Estimated by a model fitted to DFT

Calculations on P_Zr with a neighbouring V_Zr in ZrN [Fm-3m] (rock-salt) with ML-predicted r2SCAN yield a hopping barrier for long-range diffusion of 3.24 eV.

Calculations on Br migration by the interstitial mechanism in ZrSiO4 [I41/amd] (zircon-type, charge +1) with ML-estimated HSE06 yield a migration barrier of 0.28 eV.

Calculations on Br_O–V_O pair, q = +1 in rhombohedral LiTaO3 with ML-predicted r2SCAN yield a migration enthalpy of 3.32 eV.

With ML-predicted r2SCAN, we obtain for vacancy-assisted Ti on Zn sites (with V_Zn) [-2] in zinc-blende ZnS a hopping barrier for long-range diffusion of 1.49 eV.

Calculations on P migration by the vacancy mechanism in Al2O3 [C2/m] (θ-phase, on Al's site, paired with a vacancy of Al, charge -1) with ML-predicted r2SCAN yield a rate-limiting migration barrier of 3.62 eV.

With estimated HSE06, we obtain for vacancy-mediated As_In (V_In partner) with charge -3 in In2O3 (bixbyite) a rate-limiting migration barrier of 2.37 eV.

With ML-predicted r2SCAN, we obtain for Zr(i)(+2) in SiC (4H) a hopping barrier for long-range diffusion of 2.36 eV.

Calculations on migration of interstitial Cr in ZnSe [F-43m] (zinc-blende, charge +1) with ML-predicted r2SCAN yield a migration barrier of 0.48 eV.

With surrogate r2SCAN, we obtain for interstitial Cu diffusion in InP [F-43m] (zinc-blende, charge +2) a rate-limiting migration barrier of 0.83 eV.

With ML-predicted r2SCAN, we obtain for Cr in interstitial configuration in the 0 charge state in Si3N4 [P63/m] (β-phase) a migration barrier of 0.52 eV.

Calculations on P(i) in charge state -1 in WS2 [P63/mmc] (bulk 2H) with surrogate r2SCAN yield a migration energy of 1 eV.

With surrogate r2SCAN, we obtain for Te_int^+1 in wurtzite AlN an activation energy for migration of 1.41 eV.

With ML-r2SCAN, we obtain for mobile interstitial P with charge +5 in zinc-blende CdTe a migration barrier of 1.72 eV.

Calculations on the interstitial Au atom in charge state 0 in Si2N2O (orthorhombic) with estimated r2SCAN yield a migration energy of 0.53 eV.

Calculations on I substituting Ta and migrating via a Ta vacancy in TaC (rock-salt) with ML-estimated r2SCAN yield a rate-limiting migration barrier of 5.06 eV.

With estimated r2SCAN, we obtain for C_P with a neighbouring V_P with charge 0 in zinc-blende GaP an activation energy for migration of 2.62 eV.